1. SrP2 (space group P-3m1, no. 164): ML-r2SCAN+rVV10 largest gap in the vibrational density of states (VDOS) 89 cm-1
2. C12H12N2O3S (space group C2/c, no. 15): ML-r2SCAN shifted to the HSE06 gap+SOC index of refraction n for 589 nm light 1.85
3. ZnLaPTe (space group R3m, no. 160): ML-r2SCAN+rVV10 shifted to the HSE06 gap ordinary index no at 589 nm (E ⊥ c) 3.65
4. Na3GaF6 (space group Pna21): ML-r2SCAN+SOC r2SCAN band gap with spin-orbit coupling 7.19 eV
5. Pr3GaO7 (space group Cmcm, no. 63): ML-DFT (r2SCAN) lower limit of lattice thermal conductivity 1.10 W/mK
6. Ir32ZnAl31 (space group R3m): ML-DFT (r2SCAN) imaginary part of the interband dielectric function at 3 eV 11.7
7. BiCrClF5 (space group P1, no. 1): ML-r2SCAN+U and HSE06 maximum effective transverse piezoelectric stress constant of a clamped thin film 0.41 C/m2
8. NaBaP (space group P-62m, no. 189): ML-r2SCAN+rVV10 shifted to the HSE06 gap absorption threshold for vertical transitions at α = 1 μm⁻¹ 1.71 eV
9. CaHo5Co6C6 (space group P-4m2, no. 115): ML-DFT (r2SCAN) (remark: 4f moments left out) E(lowest non-FM order) − E(FM) -57 meV per magnetic atom
10. CaZnSe2 (space group R-3m, no. 166): ML-DFT (r2SCAN) average LO phonon energy 25.8 meV
11. Al2SiSe (space group I-42d, no. 122): ML-DFT (r2SCAN) in-plane electron effective mass m*ab 0.40 mₑ
12. Y2Fe2O5F6 (space group P2, no. 3): ML-DFT (r2SCAN) predicted dE_g^dir/d ln V -0.54 eV